Estimated by a model fitted to DFT

[estimated hybrid DFT (HSE06)] InGaZnO4 [P2/m], As on In's site next to Zr on Zn's site, an ordered alloy (remark: shallow levels aren't counted): E(4+/2+) - E_VBM = 1.92 eV
[estimated hybrid DFT (HSE06)] cubic C [No. 227], nearest-neighbor Ni(i)–Cu(i) pair (remark: shallow levels aren't counted): E(0/-) - E_VBM = 4.38 eV
[ML-predicted hybrid DFT (HSE06)] monoclinic ZrO2, nearest-neighbor Sc(Zr)–Na(Zr) pair (remark: shallow levels aren't counted): E(-/2-) - E_VBM = 1.22 eV
[ML-hybrid DFT (HSE06)] zinc-blende Si0.5Ge0.5, nearest-neighbor C(i)–As(Ge) pair, long-range-ordered alloy (remark: shallow levels aren't counted): E(0/-) - E_VBM = 0.59 eV
[ML-predicted hybrid DFT (HSE06)] wurtzite AlN [P63mc], B on Al's site next to Se on N's site (remark: shallow levels aren't counted): E(4+/+) - E_VBM = 0.17 eV
[ML-estimated hybrid DFT (HSE06)] α-Al2O3 [R-3c], Lu on Al's site next to Sr on Al's site (remark: shallow levels aren't counted): E(+/0) - E_VBM = 0.79 eV
[surrogate hybrid DFT (HSE06)] orthorhombic Si2N2O [No. 36], nearest-neighbor Li(Si)–Be(Si) pair (remark: shallow levels aren't counted): E(-/2-) - E_VBM = 2.15 eV
[ML-predicted hybrid DFT (HSE06)] diamond cubic Si [No. 227], nearest-neighbor Bi(Si)–Ag(Si) pair (remark: shallow levels aren't counted): E(0/-) - E_VBM = 0.74 eV
[estimated hybrid DFT (HSE06)] monoclinic HfO2, nearest-neighbor F(i)–Cu(i) pair (remark: shallow levels aren't counted): E(+/0) - E_VBM = 2.62 eV
[ML-hybrid DFT (HSE06)] cubic GaAs, nearest-neighbor Re(Ga)–Be(Ga) pair (remark: shallow levels aren't counted): E(+/0) - E_VBM = 0.47 eV
[ML-estimated hybrid DFT (HSE06)] wurtzite BeO, nearest-neighbor v(Be)–Cl(O) pair (remark: shallow levels aren't counted): E(0/-) - E_VBM = 2.29 eV
[estimated hybrid DFT (HSE06)] α-GaN, nearest-neighbor O(N)–Ag(Ga) pair (remark: shallow levels aren't counted): E(+/0) - E_VBM = 0.33 eV
[ML-hybrid DFT (HSE06)] β-Ga2O3, nearest-neighbor O(i)–Be(i) pair (remark: shallow levels aren't counted): E(2+/0) - E_VBM = 2.06 eV
[estimated hybrid DFT (HSE06)] zircon (ZrSiO4), nearest-neighbor Ni(Si)–Hf(Zr) pair (remark: shallow levels aren't counted): E(0/-) - E_VBM = 2.01 eV
[surrogate hybrid DFT (HSE06)] tetragonal HfSiO4 [No. 141], nearest-neighbor Zr(Si)–La(Hf) pair (remark: shallow levels aren't counted): E(0/-) - E_VBM = 0.66 eV
[ML-estimated hybrid DFT (HSE06)] α-Ge, nearest-neighbor Se(Ge)–Br(Ge) pair (remark: shallow levels aren't counted): E(+/0) - E_VBM = 0.66 eV
[estimated hybrid DFT (HSE06)] B1 MgO, nearest-neighbor Na(i)–Nb(Mg) pair (remark: shallow levels aren't counted): E(+/0) - E_VBM = 6.17 eV
[estimated hybrid DFT (HSE06)] 2H-WSe2, nearest-neighbor Ti(W)–P(Se) pair (remark: shallow levels aren't counted): E(2-/3-) - E_VBM = 1.33 eV
[ML-estimated hybrid DFT (HSE06)] rutile (TiO2), nearest-neighbor F(i)–N(O) pair (remark: shallow levels aren't counted): E(4+/3+) - E_VBM = 1.61 eV
[surrogate hybrid DFT (HSE06)] 4H-SiC [No. 186], nearest-neighbor C(i)–Ti(Si) pair (remark: shallow levels aren't counted): E(0/-) - E_VBM = 2.22 eV
[ML-predicted hybrid DFT (HSE06)] wurtzite ZnO [No. 186], nearest-neighbor Fe(i)–C(O) pair (remark: shallow levels aren't counted): E(2+/+) - E_VBM = 1.4 eV
[ML-estimated hybrid DFT (HSE06)] low quartz (SiO2), nearest-neighbor O(i)–Li(i) pair (remark: shallow levels aren't counted): E(+/0) - E_VBM = 2.7 eV
[surrogate hybrid DFT (HSE06)] α-quartz GeO2, nearest-neighbor S(O)–Ba(Ge) pair (remark: shallow levels aren't counted): E(+/0) - E_VBM = 2.32 eV
[surrogate hybrid DFT (HSE06)] β-Si3N4, nearest-neighbor Ti(Si)–Sn(Si) pair (remark: shallow levels aren't counted): E(-/2-) - E_VBM = 4.51 eV
[ML-estimated hybrid DFT (HSE06)] zinc-blende BAs, nearest-neighbor K(B)–I(As) pair (remark: shallow levels aren't counted): E(0/-) - E_VBM = 1.82 eV
[ML-estimated hybrid DFT (HSE06)] A-type La2O3, nearest-neighbor C(O)–Be(La) pair (remark: shallow levels aren't counted): E(2-/3-) - E_VBM = 3.84 eV
[ML-estimated hybrid DFT (HSE06)] cubic Y2O3 [Ia-3], F on O's site next to Se on O's site (remark: shallow levels aren't counted): E(+/-) - E_VBM = 4.9 eV
[ML-hybrid DFT (HSE06)] rhombohedral LaAlO3, nearest-neighbor Ca(La)–B(Al) pair (remark: shallow levels aren't counted): E(+/0) - E_VBM = 0.53 eV
[ML-estimated hybrid DFT (HSE06)] 2H-WS2 [P63/mmc], Br on S's site next to K on W's site (remark: shallow levels aren't counted): E(0/-) - E_VBM = 0.44 eV
[ML-hybrid DFT (HSE06)] monoclinic ordered Hf0.5Zr0.5O2 [No. 7], nearest-neighbor Fe(i)–Ga(Hf) pair, long-range-ordered alloy (remark: shallow levels aren't counted): E(3-/4-) - E_VBM = 5.55 eV
[ML-estimated hybrid DFT (HSE06)] cubic ZnS, nearest-neighbor Sb(Zn)–Cl(S) pair (remark: shallow levels aren't counted): E(2+/+) - E_VBM = 1.75 eV
[estimated hybrid DFT (HSE06)] h-BN, nearest-neighbor Mg(B)–Hf(B) pair (remark: shallow levels aren't counted): E(+/0) - E_VBM = 1.39 eV